These calculated values have been blurred a little, so none is exact

| Compound | System | Functional | Remark | Binding energy (positive if they attract) (S_O(0) + v_O(+2) → S_O–v_O(+2)) [eV] |
|---|---|---|---|---|
| baddeleyite-type hafnium oxide | vacancy–sulfur defect pair (V_O–S_O) | approximate HSE | a level of S_O–v_O may be missing | 1.34 |